Surrogate-model predictions

According to ML-HSE06, a K_i interstitial beside N substituting for C in 4H-SiC (space group P63mc) has a binding energy evaluated at the conduction band's bottom of 0.43 eV.
According to estimated HSE06, one Y atom in place of a host In atom in the first coordination shell of the Li_i defect in bixbyite In2O3 has a neutral complex dissociation energy of 0.01 eV.
At the ML-HSE06 level, B_i with charge +1 in Y2O3 (bixbyite) shows an energy barrier for diffusion (excluding formation) of 1.41 eV.
According to ML-estimated HSE06, the Cr_i-F_i complex in silicon (remark: shallow levels aren't counted) has a ε(+2/0) referenced to the valence band edge of 0.24 eV.
According to ML-HSE06, a Fe atom occupying an Al site next to Re replacing a La atom in rhombohedral LaAlO3 has a binding energy (positive if they attract) (Fe_Al(+1) + Re_La(+4) → Fe_Al–Re_La(+5)) of -0.39 eV.
According to ML-predicted HSE06, I on O's site next to Mo on Al's site in theta-Al2O3 has a binding energy for I_O(0) + Mo_Al(-1) → I_O–Mo_Al(-1) of 2.13 eV.
According to surrogate HSE06, a Na atom at an interstitial site beside a N atom at an interstitial site in monoclinic HfO2 has an energy lowering upon pairing, N_i(+3) + Na_i(+1) → N_i–Na_i(+4) of -0.19 eV.
At the estimated r2SCAN level, mobile interstitial W with charge +3 in SnO (space group P4/nmm) (tetragonal) shows a migration energy of 1.36 eV.
According to ML-HSE06, a complex of the K-on-Ga substitution and substitutional Si on the Ga site at nearest-neighbour separation in beta-Ga2O3 (space group C2/m) (remark: shallow levels aren't counted) has a +1/0 level relative to the VBM of 1.15 eV.
At the ML-estimated HSE06 level, the P_S-Sc_Mo complex in bulk 2H-MoS2 (remark: shallow levels aren't counted) shows a -2/-3 transition level relative to the CBM (downward) of 0.33 eV.
At the ML-HSE06 level, interstitial Ta diffusion in WS2 (space group P63/mmc) (bulk 2H, charge 0) shows a migration enthalpy of 1.6 eV.
According to surrogate HSE06, Na at an interstitial site with substitutional Zn on the Si site as its nearest neighbour in zircon (ZrSiO4) has a binding energy (positive if they attract) (Zn_Si(+1) + Na_i(+1) → Zn_Si–Na_i(+2)) of 0.13 eV.
According to ML-predicted HSE06, Nb on Zr's site next to P on O's site in monoclinic ZrO2 has a binding energy, neutral complex from neutral partners of 2.24 eV.
At the surrogate HSE06 level, a complex of Na in place of one Ge atom and Ti substituting for Ge in quartz-type GeO2 shows a binding energy evaluated at the conduction band's bottom of 0.24 eV.
According to estimated HSE06, an interstitial H atom adjacent to the Be_i defect in 3C-GaP (remark: shallow levels aren't counted) has a CBM-referenced depth of ε(+3/+1) of 2.24 eV.
According to ML-estimated HSE06, a complex of Ga substituting for Ca and a Ti_Ca substitution in alpha-CaF2 (remark: shallow levels aren't counted) has a -1/-2 level, VBM-referenced of 9.14 eV.
At the ML-HSE06 level, the Ta_Ga-N_i complex in wurtzite GaN (remark: shallow levels aren't counted) shows a +3/+2 charge-state transition energy above the VBM of 0.19 eV.
At the ML-HSE06 level, a complex of Cr in place of one C atom and a C_i interstitial in C (space group Fd-3m) shows an energy released by the reaction Cr_C(-1) + C_i(-1) → Cr_C–C_i(-2) of 4.23 eV.
At the ML-predicted HSE06 level, Zn on Be's site next to Zn on Be's site in wurtzite BeO shows a binding energy (positive if they attract) (Zn_Be(+1) + Zn_Be(+1) → Zn_Be–Zn_Be(+2)) of -0.53 eV.
According to ML-predicted HSE06, B in interstitial configuration in charge state -1 in Cu2O (cuprite) has a migration enthalpy of 1.21 eV.
According to ML-predicted HSE06, a single Sn atom replacing Al directly beside the O-on-N substitution in 2H-AlN has a fixed-charge binding energy for O_N(+1) + Sn_Al(+1) → O_N–Sn_Al(+2) of -0.88 eV.
At the estimated r2SCAN level, Sr on In moving with a neighbouring V_In in charge state -4 in InP (space group F-43m) (zinc-blende) shows a migration barrier of 1.99 eV.
At the ML-predicted r2SCAN level, C(As) diffusing via V(As) in charge state -2 in GaAs (zinc-blende) shows a kinetic barrier to long-range diffusion of 2.58 eV.
According to estimated r2SCAN, mobile interstitial Te with charge 0 in orthorhombic YF3 has a migration energy of 0.57 eV.
At the ML-estimated HSE06 level, the P_O-Zr_Si complex in α-quartz SiO2 shows a complex binding energy for total charge 0 of 0.33 eV.
At the ML-HSE level, diffusion of interstitial vanadium in zinc-blende gallium(III) antimonide (q = 0) shows a migration barrier of 0.96 eV.
According to estimated HSE06, the nearest-neighbour pair of Sn at a site normally held by In and one Ba atom in place of a host Ga atom in InGaZnO4 (space group P2/m) (an ordered alloy) (remark: shallow levels aren't counted) has a ε(+1/0) − E_V of 0.91 eV.
At the ML-estimated r2SCAN level, the +3 state of the interstitial As atom in β-Si3N4 shows a migration barrier of 0.26 eV.
According to estimated HSE06, C on O's site next to I on O's site in rutile SnO2 (space group P42/mnm) has a binding energy for C_O(+2) + I_O(+1) → C_O–I_O(+3) of 0.06 eV.
At the ML-predicted HSE06 level, a C_i interstitial beside P substituting for Zn in cubic ZnS (remark: shallow levels aren't counted) shows a thermodynamic charge transition level (+3/+2) from the valence band of 0.06 eV.
At the estimated r2SCAN level, S migration by the vacancy mechanism in Rh (space group Fm-3m) (fcc, on Rh's site, paired with a vacancy of Rh) shows a diffusion barrier of 1.37 eV.
According to ML-estimated HSE06, Y at a site normally held by Zn immediately neighbouring a single Ni interstitial in zinc-blende ZnSe (remark: shallow levels aren't counted) has a transition level above valence band (+2/+1) of 0.6 eV.